Q: What does ML-DFT (r2SCAN) give for monoclinic GaHF2 in C2?
A: The formation energy is -1.92 eV per atom.

Task: estimate the ML-DFT (r2SCAN) result for triclinic Ba2PN3 in P-1 (remark: without LO-TO splitting).
Answer: highest zone-center phonon frequency 994 cm⁻¹

Task: estimate the ML-hybrid DFT (HSE06) result for substitutional N on the S site in trigonal platinum disulphide in P-3m1 (remark: further charges may be stable).
Answer: transition level above valence band (0/-1) 0.87 eV

Task: estimate the ML-r2SCAN+rVV10 with HSE06 band edges result for substitutional Br on the Se site in rhombohedral SrLaAsSe in R3m (remark: further charges may be stable).
Answer: transition level above valence band (0/-1) 1.70 eV

Task: estimate the ML-RPBE result for a hexagonal Zr10Cd2MoAs6P4(10-10) slab in P63/mcm.
Answer: adsorption energy of CO by RPBE -1.41 eV

Task: estimate the ML-r2SCAN+rVV10 with HSE06 band edges result for single-layer PdSe2/Ni(111) (remark: this method failed a lab check).
Answer: electron barrier 1.03 eV

Q: What does ML-DFT (r2SCAN) give for the amorphous HfO2–Be3Zr interface (remark: a learned potential made the glass)?
A: The unrelaxed work of separation is 3.42 J/m².

Q: What does ML-r2SCAN+rVV10 give for an IrO2(110)/BaAl2O4(0001) stack (remark: this method failed a lab check)?
A: The work of separation is 1.94 J/m².

Task: estimate the ML-r2SCAN+rVV10 result for triclinic C5H5PdF3PO in P-1.
Answer: estimated band gap 2.39 eV

Q: What does ML-DFT (PBEsol) give for cubic Co2MgGa in Fm-3m?
A: The resistivity at 300 K is 7.9 μΩ cm.

Task: estimate the ML-r2SCAN, quasi-harmonic to first order result for tetragonal Nb5Te4 in I4/m.
Answer: mean linear thermal expansion at 300 K by r2SCAN 11.3 10⁻⁶/K

Task: estimate the ML-GW (G0W0@r2SCAN) result for Ca6Hf2Zn5N10 in P21212.
Answer: estimated band gap 2.29 eV

Task: estimate the ML-r2SCAN with HSE06 band edges result for TiSi2 on c-BN(110) (remark: this method failed a lab check).
Answer: electron barrier 2.93 eV

Task: estimate the ML-r2SCAN+U+rVV10 result for Fe3Si4O12 in P21.
Answer: bulk modulus 65 GPa

Q: What does ML-DFT (r2SCAN) give for the Os–Sc antisite pair in hexagonal ScOsGe in P-62m (charge: 0)?
A: The energy to exchange two nearby atoms is 3.28 eV.

Q: What does ML-DFT (r2SCAN) give for K in contact with 6H-SiC(0001)?
A: The interface energy is 2.22 J/m².